Estimates, from a fitted model

# ML-estimated E_g [eV]; ML-estimated Young's modulus E [GPa]; ML-estimated thermal conductivity [W m⁻¹ K⁻¹]; ML-estimated bulk modulus [GPa]
BaGa₀.₉₈Cr₀.₀₂AlO₄ = 5.0 106 2.9 90
K₃TaNb₃B₃O₁₆ = 3.8 137 1.8 110
GeSeS = 2.6 29.6 3.2 18
Nd3La13O24 = 5.1 133 2.1 120
BiSCl0.96I0.04 = 1.9 36.5 0.9 30
CaP₃O₅ = 5.8 61 4.0 45
NaLa(PS3)2 = 3.2 41.7 1.0 35
SbRuS = 1.0 219 10 130
strontium iron vanadium oxide (Sr₃FeV₂O₉) (#12) = 1.3 155 2.5 140
LaSeBr (#62) = 2.9 54 1.0 47
GeCuF₆ = 4.2 57 3.2 25
MgH4N2O6 = 4.0 34.1 1.6 22
Si₀.₇₅Ni₀.₂₅SnO₃ = 3.1 74 2.5 45
zinc copper vanadium oxide (Zn₀.₆Cu₂.₄V₂O₈) = 2.1 92 1.9 80
lutetium scandium telluride (Lu₁.₆Sc₀.₄Te₃) = 0.64 61 1.1 42
AgTe0.48S0.52 (C2/m) = 0.9 26.5 1.6 39